Li4CdP2 (lithium cadmium phosphide) (R-3m); ML-HSE06; high-frequency dielectric constant ε∞ 6.68